Estimated by a model fitted to DFT

We ran ML-predicted r²SCAN on vanadium interstitial migration in bixbyite scandium sesquioxide (Ia-3) (+2 charge state) and found that its migration barrier is 2.29 eV.
We ran ML-r2SCAN on Li on the Al site paired with a Al vacancy [-5] in α-Al2O3 and found that its activation energy for migration is 2.16 eV.
When the P interstitial carrying total charge +2 in SiC (4H) is calculated with ML-HSE06, the migration energy is 1.84 eV.
When the As_O-V_O pair in charge state -1 in HfO2 (polar orthorhombic) is calculated with ML-estimated HSE06, the migration enthalpy is 3.2 eV.
When In_Ge–V_Ge pair [-5] in GeO2 (P42/mnm) (rutile) is calculated with surrogate r2SCAN, the energy barrier for diffusion (excluding formation) is 2.45 eV.
When chlorine hopping via vacancies in InP (F-43m) (zinc-blende, on P's site, paired with a vacancy of P, charge -1) is calculated with estimated r2SCAN, the diffusion barrier is 2.28 eV.
When diffusing Ge interstitials, q = +2 in HfSiO4 (zircon-type) is calculated with ML-predicted HSE06, the diffusion barrier is 0.74 eV.
When S interstitial in the 0 charge state in GaSb (F-43m) (zinc-blende) is calculated with ML-r2SCAN, the migration energy is 0.85 eV.
When interstitially diffusing Nb carrying total charge +3 in garnet Y3Al5O12 is calculated with estimated r2SCAN, the activation energy for migration is 1.32 eV.
When Ru migration by the interstitial mechanism in ZrO2 (P21/c) (monoclinic, charge +2) is calculated with ML-HSE06, the migration energy is 3.61 eV.
When interstitial In diffusion in ZnSe (F-43m) (zinc-blende, charge +1) is calculated with surrogate HSE06, the rate-limiting migration barrier is 1.04 eV.
We ran estimated r2SCAN on In atom at an interstitial site [+1] in TiO2 (I41/amd) (anatase) and found that its migration barrier is 0.9 eV.
When Ca(i)(+2) in WS2 (bulk 2H) is calculated with estimated HSE06, the diffusion barrier is 1.34 eV.
When Br interstitial with charge +3 in bixbyite In2O3 is calculated with surrogate r2SCAN, the migration energy is 1.47 eV.
When Se on the Ti site paired with a Ti vacancy in Ti (hcp) is calculated with surrogate r2SCAN, the rate-limiting migration barrier is 1.09 eV.
We ran ML-estimated r2SCAN on Ru interstitial in charge state +3 in In0.5Ga0.5As, with In and Ga in alternate (001) planes (the real alloy is mostly random) and found that its energy barrier for diffusion (excluding formation) is 1.09 eV.
We ran ML-predicted HSE06 on Zr migration by the vacancy mechanism in ZnO (P63mc) (wurtzite, on Zn's site, paired with a vacancy of Zn, charge -2) and found that its rate-limiting migration barrier is 1.47 eV.
We ran ML-predicted HSE06 on P on the O site paired with a O vacancy [0] in rock-salt MgO and found that its migration enthalpy is 4 eV.
We ran ML-estimated r2SCAN on Zr migration by the interstitial mechanism in Si (Fd-3m) (diamond-cubic, charge 0) and found that its migration enthalpy is 2.16 eV.
We ran estimated r2SCAN on Sn interstitial [+4] in orthorhombic YF3 and found that its kinetic barrier to long-range diffusion is 2.19 eV.